Estimates for ideal, clean interfaces

When hexagonal WB2(0001) grown on cubic AlAs(110) is calculated with ML-estimated r2SCAN+rVV10 (remark: this method failed a lab check: work of separation), the work of separation is 2.88 J/m².
When RuAl(110) on Ta-ended TaN(0001) (ε-TaN structure) is calculated with ML-estimated r2SCAN+rVV10 (remark: this method has passed no lab check, and failed one on pairs that react), the work of separation is 5.43 J/m².
When monoclinic ZrSe3(001) grown on orthorhombic ZnSiN2(010) is calculated with ML-estimated r2SCAN+rVV10, the work of separation is 0.43 J/m².
We ran ML-estimated r2SCAN+rVV10 on cubic FeRh(111) grown on hexagonal YCu5(0001) and found that its work of separation is 3.37 J/m².
We ran ML-estimated r2SCAN+rVV10 on antifluorite Ir2P(110) grown on bcc Ta(111) and found that its work of separation is 5.6 J/m².
We ran ML-estimated r2SCAN+rVV10 on Pbam Bi2Al4O9(100) on R3m BaTiO3(11-20) and found that its work of separation is 1.07 J/m².
We ran ML-estimated r2SCAN+rVV10 on cubic LaZn(110) grown on orthorhombic ZrGe2(001) and found that its work of separation is 2.38 J/m².
When Mg(0001)/YF3(111) (β-YF3 structure) is calculated with ML-estimated r2SCAN+rVV10 (remark: this method failed a lab check: a work of adhesion's change between two substrates), the work of separation is 0.55 J/m².
We ran ML-estimated r2SCAN+rVV10 on hexagonal WC(10-10) grown on tetragonal BaTiO3(110) (remark: this method failed a lab check: work of separation) and found that its work of separation is 1.36 J/m².
When Pm-3n Nb3Te(100) on F-43m AlP(110) is calculated with ML-estimated r2SCAN+rVV10 (remark: this method failed a lab check: work of separation), the work of separation is 2.13 J/m².
We ran ML-estimated r2SCAN+rVV10 on cubic YZn(110) grown on hexagonal LaCu2(10-11) and found that its work of separation is 2.05 J/m².
We ran ML-estimated r2SCAN+rVV10 on Im-3m Ta(110) on Pmn21 Cu2HgSiSe4(110) (remark: this method failed a lab check: work of separation) and found that its work of separation is 2.55 J/m².
When hexagonal Zr3Al3C5(0001) grown on cubic YB6(111) is calculated with ML-estimated r2SCAN+rVV10, the work of separation is 2.15 J/m².
We ran ML-estimated r2SCAN+rVV10 on bcc Mo(100) grown on cubic YH2(111) and found that its work of separation is 2.82 J/m².
We ran ML-estimated r2SCAN+rVV10 on P63/mmc Ti2AlN(0001) on P6222 TaGe2(0001) and found that its work of separation is 5.46 J/m².
When marcasite-type NiSb2(110) grown on hexagonal ZrB2(11-20) is calculated with ML-estimated r2SCAN+rVV10, the work of separation is 3.08 J/m².
We ran ML-estimated r2SCAN+rVV10 on rhombohedral CaGa2As2(10-14) grown on cubic Si(100) and found that its work of separation is 1.29 J/m².
When fcc Cu(111) grown on orthorhombic Ge2ON2(110) is calculated with ML-estimated r2SCAN+rVV10 (remark: this method failed a lab check: work of separation), the work of separation is 1.78 J/m².
When hexagonal Ti2AlC(0001) grown on cubic Ar(111) is calculated with ML-estimated r2SCAN+rVV10 (remark: this method failed a lab check: work of separation), the work of separation is 0.17 J/m².
When cubic LaPt2(111) grown on trigonal BaSb2O6(11-20) is calculated with ML-estimated r2SCAN+rVV10 (remark: this method failed a lab check: work of separation), the work of separation is 3.42 J/m².
When Pm-3m YPd3(100) on Pm-3m ScF3(100) is calculated with ML-estimated r2SCAN+rVV10 (remark: this method failed a lab check: work of separation), the work of separation is 0.98 J/m².
We ran ML-estimated r2SCAN+rVV10 on P63/mmc Ti2GaC(0001) on Fm-3m LaTe(100) and found that its work of separation is 2.03 J/m².
When P4/nmm BiOF(001) on P-6m2 GaSe(0001) is calculated with ML-estimated r2SCAN+rVV10, the work of separation is 0.25 J/m².
We ran ML-estimated r2SCAN+rVV10 on bcc Na(100) grown on cubic ScAuSn(100) (remark: this method failed a lab check: work of separation) and found that its work of separation is 1.19 J/m².
We ran ML-estimated r2SCAN+rVV10 on tetragonal Mo2B(001) grown on tetragonal MgAs4(100) (remark: this method failed a lab check: work of separation) and found that its work of separation is 2.94 J/m².
When I4/mmm Gd2BiO2(001) on P-3m1 Mg3Sb2(0001) is calculated with ML-estimated r2SCAN+rVV10 (remark: this method failed a lab check: work of separation), the work of separation is 1.56 J/m².
We ran ML-estimated r2SCAN+rVV10 on oP10-CrB4(101) grown on trigonal Sc2C(0001) and found that its work of separation is 3.97 J/m².
We ran ML-estimated r2SCAN+rVV10 on Cmc21 Sr2Nb2O7(010) on R-3m KErS2(10-14) and found that its work of separation is 0.75 J/m².
When tetragonal NbPd3(101) grown on hexagonal V2AlC(0001) is calculated with ML-estimated r2SCAN+rVV10, the work of separation is 4.53 J/m².
We ran ML-estimated r2SCAN+rVV10 on hexagonal CaIn2P2(0001) grown on orthorhombic Cs2S3(110) and found that its work of separation is 0.62 J/m².
We ran ML-estimated r2SCAN+rVV10 on Pm-3m ZrIr3(111) on R-3m NaHF2(11-20) (remark: this method failed a lab check: work of separation) and found that its work of separation is 0.85 J/m².
When tetragonal Ta2Ni(211) grown on WC-type ZrTe(11-20) is calculated with ML-estimated r2SCAN+rVV10, the work of separation is 2.87 J/m².